Neural-network predictions for possibly hypothetical materials:

ML-r²SCAN+U+rVV10 on a learned potential's paths run on rhombohedral GeBr2 (space group R-3m), vacancy-mediated Br self-diffusion, ion charge: -1, path: the easiest finished: barrier height for migration = 0.49 eV
ML-r²SCAN+rVV10 on a learned potential's paths run on Ca5Al2Sb6 (space group R-3), Al migration by the interstitial mechanism, charge: 3, path: the easiest finished: barrier height for migration = 0.71 eV
ML-r²SCAN+rVV10 on a learned potential's paths run on tetragonal InLiTe2 (space group I-42d), Li interstitial migration, ion charge: 1, path: the easiest finished: barrier height for migration = 0.37 eV
ML-r²SCAN on a learned potential's paths run on monoclinic Ti2Hf (space group C2/m), Ti interstitial migration, path: the easiest finished: barrier height for migration = 0.29 eV
ML-r²SCAN on a learned potential's paths run on cubic Pu2AcN4 (space group Fd-3m), vacancy-mediated N self-diffusion, path: the easiest finished: barrier height for migration = 1.16 eV
ML-r²SCAN on a learned potential's paths run on CaGeAs2 (space group I-42d), Ca migration by the interstitial mechanism, charge: 2, path: the easiest finished: barrier height for migration = 0.32 eV
ML-r²SCAN on a learned potential's paths run on hexagonal Pt6Ir3Fe2Ta17C4 (space group P63/mmc), vacancy-mediated Ir self-diffusion, path: the easiest finished: barrier height for migration = 3.06 eV
ML-HSE06 on a learned potential's paths run on Ca3Sb2OF15 (space group Pma2), Ca migration by the vacancy mechanism, charge: 2, path: the easiest finished: barrier height for migration = 1.38 eV
ML-HSE06 on a learned potential's paths run on monoclinic La2Si2O7 (space group P21/c), La interstitial migration, ion charge: 3, path: the easiest finished: barrier height for migration = 1.90 eV
ML-HSE06 on a learned potential's paths run on cubic SnNiGdLi (space group F-43m), Li interstitial migration, path: the easiest finished: barrier height for migration = 0.22 eV
ML-r²SCAN on a learned potential's paths run on stannite CdCu2GeS4, vacancy-mediated Cu self-diffusion, ion charge: 1, path: the easiest finished: barrier height for migration = 1.10 eV
ML-HSE06 on a learned potential's paths run on triclinic CuV4Nb2Ba7O22 (space group P-1), vacancy-mediated Nb self-diffusion, ion charge: 3, path: the easiest finished: barrier height for migration = 2.71 eV
ML-r²SCAN on a learned potential's paths run on tetragonal Pd5CaGe (space group P4/mmm), Ca interstitial migration, path: the easiest finished: barrier height for migration = 1.09 eV
ML-r²SCAN on a learned potential's paths run on orthorhombic Al2Ca3P4 (space group Pnnm), vacancy-mediated Al self-diffusion, ion charge: 3, path: the easiest finished: barrier height for migration = 1.26 eV
ML-r²SCAN on a learned potential's paths run on GdCu6 (space group Pnma), Cu migration by the vacancy mechanism, path: the easiest finished: barrier height for migration = 0.57 eV
ML-HSE06 on a learned potential's paths run on monoclinic ZnSiO3 (space group C2/c), Zn interstitial migration, ion charge: 2, path: the easiest finished: barrier height for migration = 0.81 eV